# Values estimated by a neural network (not calculations)

According to ML-DFT-r2SCAN, SrLa3 (Pnma) has a colour CIELAB (L*) of 85.6.